Estimates for ideal, clean interfaces

* tetragonal MnGa(001) on a tetragonal SnO2(101) substrate: ML-predicted r2SCAN+rVV10 (remark: this method failed a lab check: work of separation) ideal work of separation 3.4 J/m^2
* cubic PbS(111) on a trigonal HfSe2(0001) substrate: ML-predicted r2SCAN+rVV10 ideal work of separation 0.2 J/m^2